Estimated by a model fitted to DFT

CoSi(100) (P213) grown on Pt(100) (Fm-3m) | ML-estimated r2SCAN+rVV10 | interfacial work of separation: 4.31 J/m^2